{"compound": "amorphous Sn35W27In24Ge14 oxide", "method": "ML-r2SCAN+rVV10", "remark": "a learned potential made the glass", "cation coordination number (mean)": 5.4}
{"compound": "amorphous Ba74La26 oxynitride with 50% N", "method": "ML-r2SCAN+rVV10", "remark": "a learned potential made the glass", "cation coordination number (mean)": 5.1}
{"compound": "Al–Ca–P–O glass (25 at.% Al, 9.1 at.% Ca, 5.5 at.% P and 60.4 at.% O)", "method": "ML-r2SCAN+rVV10", "remark": "a learned potential made the glass", "cation coordination number (mean)": 4.7}
{"compound": "amorphous Al36B37Ge14Hf13 oxide", "method": "ML-r2SCAN+rVV10", "remark": "a learned potential made the glass", "cation coordination number (mean)": 4.2}
{"compound": "Al–Y–Si–O–N glass (26 at.% Al, 10.6 at.% Y, 7.5 at.% Si, 28 at.% O and 28 at.% N)", "method": "ML-r2SCAN+rVV10", "remark": "a learned potential made the glass", "cation coordination number (mean)": 4.6}
{"compound": "Al–Ga–O glass (24.8 at.% Al, 15.2 at.% Ga and 60 at.% O)", "method": "ML-r2SCAN+rVV10", "remark": "a learned potential made the glass", "cation coordination number (mean)": 4.6}
{"compound": "La–Zn–Ga–O glass (21.7 at.% La, 12.3 at.% Zn, 8.5 at.% Ga and 57.5 at.% O)", "method": "ML-r2SCAN+rVV10", "remark": "a learned potential made the glass", "cation coordination number (mean)": 5.4}
{"compound": "La–Nb–O glass (25 at.% La, 10.7 at.% Nb and 64.3 at.% O)", "method": "ML-r2SCAN+rVV10", "remark": "a learned potential made the glass", "cation coordination number (mean)": 6.6}
{"compound": "Si–Y–Al–O–N glass (22.7 at.% Si, 12.2 at.% Y, 5.7 at.% Al, 33.9 at.% O and 25.6 at.% N)", "method": "ML-r2SCAN+rVV10", "remark": "a learned potential made the glass", "cation coordination number (mean)": 4.8}
{"compound": "Ti–Si–Ca–O glass (26.8 at.% Ti, 4.5 at.% Si, 3.1 at.% Ca and 65.6 at.% O)", "method": "ML-r2SCAN+rVV10", "remark": "a learned potential made the glass", "cation coordination number (mean)": 5.5}
{"compound": "Hf–Al–O–N glass (33.6 at.% Hf, 2.9 at.% Al, 46.9 at.% O and 16.5 at.% N)", "method": "ML-r2SCAN+rVV10", "remark": "a learned potential made the glass", "cation coordination number (mean)": 6.0}
{"compound": "Sr–Bi–O glass (41.5 at.% Sr, 6.8 at.% Bi and 51.7 at.% O)", "method": "ML-r2SCAN+rVV10", "remark": "a learned potential made the glass", "cation coordination number (mean)": 5.3}
{"compound": "amorphous Al67Ti18Ba15 oxide", "method": "ML-r2SCAN+rVV10", "remark": "a learned potential made the glass", "cation coordination number (mean)": 5.1}
{"compound": "amorphous Si48Ge31Mg21 oxide", "method": "ML-r2SCAN+rVV10", "remark": "a learned potential made the glass", "cation coordination number (mean)": 4.2}
{"compound": "Al–La–Hf–O–N glass (16.2 at.% Al, 13 at.% La, 10.3 at.% Hf, 52.6 at.% O and 7.9 at.% N)", "method": "ML-r2SCAN+rVV10", "remark": "a learned potential made the glass", "cation coordination number (mean)": 5.5}
{"compound": "amorphous Si74Ca26 oxide", "method": "ML-r2SCAN+rVV10", "remark": "a learned potential made the glass", "cation coordination number (mean)": 4.5}
{"compound": "Nb–Ta–O glass (18.9 at.% Nb, 9.7 at.% Ta and 71.4 at.% O)", "method": "ML-r2SCAN+rVV10", "remark": "a learned potential made the glass", "cation coordination number (mean)": 5.6}
{"compound": "Te–Bi–Ti–O glass (27 at.% Te, 4.8 at.% Bi, 2.4 at.% Ti and 65.9 at.% O)", "method": "ML-r2SCAN+rVV10", "remark": "a learned potential made the glass", "cation coordination number (mean)": 4.4}
{"compound": "Al–W–Zr–Hf–O glass (18.4 at.% Al, 9 at.% W, 3 at.% Zr, 3 at.% Hf and 66.6 at.% O)", "method": "ML-r2SCAN+rVV10", "remark": "a learned potential made the glass", "cation coordination number (mean)": 5.0}
{"compound": "amorphous Hf50N30Si20 oxide", "method": "ML-r2SCAN+rVV10", "remark": "a learned potential made the glass", "cation coordination number (mean)": 5.2}
{"compound": "Si–Ge–O–N glass (28 at.% Si, 9.3 at.% Ge, 38.9 at.% O and 23.8 at.% N)", "method": "ML-r2SCAN+rVV10", "remark": "a learned potential made the glass", "cation coordination number (mean)": 4.0}
{"compound": "Sn–In–W–O glass (13.5 at.% Sn, 12.2 at.% In, 7.2 at.% W and 67.1 at.% O)", "method": "ML-r2SCAN+rVV10", "remark": "a learned potential made the glass", "cation coordination number (mean)": 5.7}
{"compound": "amorphous Ga50C27Zn23 oxide", "method": "ML-r2SCAN+rVV10", "remark": "a learned potential made the glass", "cation coordination number (mean)": 4.2}
{"compound": "amorphous Ti49Zr31Mg20 oxide", "method": "ML-r2SCAN+rVV10", "remark": "a learned potential made the glass", "cation coordination number (mean)": 5.9}